Crystal & Symmetry & Method & Imaginary part of the interband dielectric function at 1.25 eV \\
\hline
Nb2W5 & R-3m & ML-r²SCAN & 34.2 \\